Estimated by a model fitted to DFT

| Crystal | Symmetry | System | Method | Remark | Result |
|---|---|---|---|---|---|
| monoclinic HfO2 | - | complex of N at the O position and Li at the Hf position | estimated HSE | shallow levels aren't counted | double acceptor level (−/2−) above Ev 2.78 eV |
| 4H-SiC | - | complex of an interstitial O atom and an interstitial Li atom | ML-predicted HSE | - | association energy (Li_i^+ + O_i^2- ⇌ (Li_i-O_i)^-, energy released on pairing) 1.77 eV |
| α-quartz SiO2 | P3221 | interstitial F next to interstitial Li | surrogate HSE | shallow levels aren't counted | transition level (0/2−) above Ev 7.61 eV |
| Si-I | - | complex of a substitutional P impurity and a substitutional Lu impurity | surrogate HSE | shallow levels aren't counted | donor level (+/0) above Ev 0.11 eV |
| wurtzite GaN | P63mc | C on N's site next to interstitial Cu | ML-HSE | shallow levels aren't counted | donor level (+/0) above Ev 1.04 eV |
| α-Al2O3 | R-3c | vacancy of O next to interstitial vanadium (V, which isn't a vacancy) | surrogate HSE | shallow levels aren't counted | double donor level (2+/+) above Ev 4.44 eV |
| monoclinic ZrO2 | P21/c | complex of Cl at the O position and As at the O position | ML-estimated HSE | shallow levels aren't counted | triple donor level (3+/2+) below Ec 3.14 eV |